{"compound": "rhombohedral La2Te3", "space_group": "R-3, #148", "method": "ML-r2SCAN + spin-orbit coupling", "spin splitting of the conduction band [meV]": 0.0}
{"compound": "monoclinic C2Cl4F2", "space_group": "C2/m, #12", "method": "ML-r2SCAN + spin-orbit coupling", "spin splitting of the conduction band [meV]": 0.0}
{"compound": "monoclinic Rb3TeCl7", "space_group": "Cm, #8", "method": "ML-r2SCAN + spin-orbit coupling", "spin splitting of the conduction band [meV]": 23.4}
{"compound": "Cs9TlCd3O8", "space_group": "P21/m", "method": "ML-r2SCAN + spin-orbit coupling", "spin splitting of the conduction band [meV]": 0.0}
{"compound": "monoclinic CsRb2(SH)3", "space_group": "P21/m, #11", "method": "ML-r2SCAN + spin-orbit coupling", "spin splitting of the conduction band [meV]": 0.0}
{"compound": "hexagonal Ba6Sr2Tl3P15", "space_group": "P63, #173", "method": "ML-r2SCAN + spin-orbit coupling", "spin splitting of the conduction band [meV]": 0.6}
{"compound": "orthorhombic RbPtPaS3", "space_group": "Cmcm, #63", "method": "ML-r2SCAN + spin-orbit coupling", "spin splitting of the conduction band [meV]": 0.0}
{"compound": "Mg4ZrMnHg6S13", "space_group": "I-4", "method": "ML-r2SCAN + spin-orbit coupling", "spin splitting of the conduction band [meV]": 0.0}
{"compound": "tetragonal InIrS3", "space_group": "I41/amd, #141", "method": "ML-r2SCAN + spin-orbit coupling", "spin splitting of the conduction band [meV]": 0.0}
{"compound": "BaYAuTe2S", "space_group": "Cmcm", "method": "ML-r2SCAN + spin-orbit coupling", "spin splitting of the conduction band [meV]": 0.0}
{"compound": "rhombohedral RbUO2(NO3)3", "space_group": "R-3c, #167", "method": "ML-r2SCAN + spin-orbit coupling", "spin splitting of the conduction band [meV]": 0.0}
{"compound": "orthorhombic In3Ta3O6(ScO3)2", "space_group": "C222, #21", "method": "ML-r2SCAN + spin-orbit coupling", "spin splitting of the conduction band [meV]": 0.0}